Surrogate-model predictions

When vacancy-assisted diffusion of substitutional Ca on Ni sites in orthorhombic nickel monosilicide (Pnma, #62) is calculated with ML-DFT-r2SCAN, the migration barrier is 2.56 eV.

We ran ML-estimated DFT-r2SCAN on Ru diffusing interstitially in monoclinic zirconia (P2_1/c, #14) (3+ charge state) and found that its migration barrier is 3.23 eV.